Rough figures, taken from calculations and perturbed at random.

With approximate r2SCAN+rVV10 with HSE06 band edges, the valence offset (film less substrate) for RuSi(100)/Ba2HfS4(001) is about 1.23 eV.
Here the valence offset (film less substrate) for P-4m2 AlInAs2(112) [zincblende (110)] on P41212 SiO2(100) is given by approximate r2SCAN+rVV10 with HSE06 band edges as 2.95 eV.
Within the approximate r2SCAN+rVV10 with HSE06 band edges approximation, the valence offset (film less substrate) for tetragonal HfO2(101)/6H SiC(0001)B takes the value about -1.69 eV.
The value we adopt for the approximate r2SCAN+rVV10 with HSE06 band edges valence offset (film less substrate) of PbSe(110)/Ca2SiO4(100) is 2.92 eV.
Q: What is the approximate r2SCAN+rVV10 with HSE06 band edges valence offset (film less substrate) for Pb3O4(110)/Si(111)? A: -1.63 eV.
Note on BAs(110)/GaF3(01-12): valence offset (film less substrate) with approximate r2SCAN+rVV10 with HSE06 band edges is 6.28 eV.
The valence offset (film less substrate) obtained with approximate r2SCAN+rVV10 with HSE06 band edges for Nb2O5(100)/RbHoSe2(10-14) (remark: 4f levels left out) is about -4.0 eV.
For TbNiSb(100)/cubic SrZrO3(100) (remark: 4f levels left out), we find the approximate r2SCAN+rVV10 with HSE06 band edges valence offset (film less substrate) to be 3.84 eV.
For SrCN2(01-12)/CaMg2Sb2(0001), we find the approximate r2SCAN+rVV10 with HSE06 band edges valence offset (film less substrate) to be about -2.8 eV.
Question: For trigonal Si3N4(10-10)/PbTe(110), what is the valence offset (film less substrate) in approximate r2SCAN+rVV10 with HSE06 band edges? Answer: -1.32 eV.
